Estimates for ideal, clean interfaces

ML-estimated r²SCAN+rVV10 run on Ni (001)/YTaO4 (010) interface (remark: this method failed a lab check: a work of adhesion's change between two substrates) finished: ideal work of separation = 1.14 J m⁻²
ML-estimated r²SCAN+rVV10 run on Fm-3m NbN(100) on I41/amd YSi2(103) finished: ideal work of separation = 1.29 J m⁻²
ML-estimated r²SCAN+rVV10 run on TiC (100) (Fm-3m)/BiOF (001) (P4/nmm) (remark: this method failed a lab check: work of separation) finished: ideal work of separation = 0.69 J m⁻²
ML-estimated r²SCAN+rVV10 run on Pm-3n V3Sb(100) on R-3m BaTiF6(01-12) (remark: this method failed a lab check: work of separation) finished: ideal work of separation = 1.11 J m⁻²
ML-estimated r²SCAN+rVV10 run on Pm-3m YMg(100) on R-3m Bi2GeTe4(0001) (remark: this method failed a lab check: work of separation) finished: ideal work of separation = 2.41 J m⁻²
ML-estimated r²SCAN+rVV10 run on K3As (0001) (P63/mmc)/MgBr2 (0001) (P-3m1) finished: ideal work of separation = 0.21 J m⁻²
ML-estimated r²SCAN+rVV10 run on Im-3m Nb(100) on F-43m BP(110) (remark: this method failed a lab check: work of separation) finished: ideal work of separation = 3.3 J m⁻²
ML-estimated r²SCAN+rVV10 run on Sb2Te (0001) (P-3m1)/Nb2GaC (0001) (P63/mmc) finished: ideal work of separation = 2.09 J m⁻²
ML-estimated r²SCAN+rVV10 run on ScPd3 (100) (Pm-3m)/Fe4N (111) (Pm-3m) finished: ideal work of separation = 3.64 J m⁻²
ML-estimated r²SCAN+rVV10 run on PbTiO3 (110) (Pm-3m)/Pb3O4 (100) (Pbam) finished: ideal work of separation = 1.09 J m⁻²
ML-estimated r²SCAN+rVV10 run on MoO2 (101) (P42/mnm)/Na3P (0001) (P63/mmc) (remark: this method failed a lab check: work of separation) finished: ideal work of separation = 0.96 J m⁻²
ML-estimated r²SCAN+rVV10 run on Fm-3m Pd(100) on I-42d AgAlS2(110) (remark: this method failed a lab check: work of separation) finished: ideal work of separation = 1.92 J m⁻²